Estimated by a model fitted to DFT

ML-estimated r2SCAN+rVV10 predicts that Pnma SrZrO3(001) on Pm-3m UO3(110) has a work of separation of 2.34 J/m².
ML-estimated r2SCAN+rVV10 gives the I4/mmm VNi3(112)/R-3 La4Ti3O12(0001) interface (remark: this method failed a lab check: work of separation) a work of separation of 1.64 J/m².
ML-estimated r2SCAN+rVV10 predicts that P42/mnm SnO2(110) on I4/mmm Ba2ZnN2(001) has a work of separation of 1.36 J/m².
ML-estimated r2SCAN+rVV10 predicts that the Pnma SnSe(100)/F-43m CdS(110) interface has a work of separation of 0.4 J/m².